{"formula": "glassy Ge27Te67Se6", "xc": "ML-r²SCAN+rVV10", "remark": "a learned potential made the glass", "elastic modulus [GPa]": 19.9}
{"formula": "Ag3Co24Fe5Mg3Sr3(100) surface", "sg": "I-4", "xc": "ML-DFT (r2SCAN)", "WF [eV]": 3.57}
{"formula": "ytterbium disilicide", "sg": "P63/mmc", "xc": "ML-DFT (r2SCAN)", "resistivity ρ at 300 K [micro-ohm cm]": 20.7}
{"formula": "CsHf6Te2", "sg": "I4/mmm", "xc": "ML-DFT (PBEsol)", "E_form [eV per atom]": -0.38}
{"formula": "BiYLi2Te", "sg": "P-3m1", "xc": "ML-r²SCAN+rVV10", "remark": "without LO-TO splitting", "ω_max(Γ) [1/cm]": 344}
{"formula": "MnZn24Mg11O36(100) surface", "sg": "Fmm2", "xc": "ML-DFT (r2SCAN)", "γ_surf [J/m^2]": 1.26}
{"formula": "Ni3Mn on amorphous HfSiO4", "xc": "ML-DFT (r2SCAN)", "remark": "a learned potential made the glass", "unrelaxed W_sep [J/m^2]": 1.08}
{"formula": "PtSn4/GaP(001) stack", "xc": "ML-DFT (r2SCAN)", "specific interfacial energy [J/m^2]": 0.80}